Surrogate-model predictions

Fd-3m C(110) on I-42d AgGaTe2(110) by surrogate r2SCAN+rVV10 → ideal work of separation 1.68 J m⁻²
cubic CsPbF$_{3}$(100) covered by monoclinic TaSe$_{3}$(10$\bar{2}$) by surrogate r2SCAN+rVV10 (remark: this method failed a lab check: work of separation) → ideal work of separation 0.41 J m⁻²